Estimates, from a fitted model

For each compound: ML-estimated high-frequency dielectric constant; ML-estimated atomic volume [Å³ per atom]; ML-estimated bulk modulus [GPa]; ML-estimated shear modulus [GPa]; ML-estimated band gap E_g [eV]
MgBi2S4 | 9 24.7 41 20 1.22
MnI | 5.6 29.2 22 11 3.10
Al0.64In0.13Ga0.23N0.94O0.06 | 4.5 11.23 180 100 4.08
Ca3Sn2O7 | 3.6 12.76 150 74 4.64
Ge0.26Sn0.74Bi4Te7 | 33 32.9 35 19 0.18
SmCoF6 | 2.4 13.67 32 25 3.23
H6HgS8C4 | 4.0 16.20 10 5.1 2.80
AlHg3PO7 | 3.7 13.37 90 32 3.38
Rh2FeS4 | 16 17.10 100 42 0.63
ZrMo2PF12 | 2.5 15.43 21 15 2.81
CsGe2Sb3Se3S4 | 7.8 28.5 21 12 1.78
GeSb2Se4 | 28 25.6 41 21 0.72
Pb1.83Mg0.15Nb1.85O6.39 | 5.7 14.03 90 40 3.43
Sn0.92Ge0.08Te [Fm-3m] | 46 31.4 39 22 0.20
CaSr2Cl2O2 | 3.2 20.2 60 32 5.74
In1.98Al0.02O3 | 4.0 12.81 180 65 3.26
Sn2Sb2Te4Se [R-3m] | 39 30.9 37 18 0.51
La3Re2Mn4As3O11 | 6.4 14.52 100 48 1.44
CrSbO3 | 5.6 11.93 110 70 1.98
Dy2Hf2S7 | 7.8 21.2 90 44 1.63
FeCoO2 | 5.2 10.51 160 57 2.52
Cs(ZnP)2 | 8.0 23.6 38 27 1.29
KMn(MoO4)2 | 3.5 16.33 29 16 2.31
RbNi3P3O11 | 2.9 12.00 90 53 4.31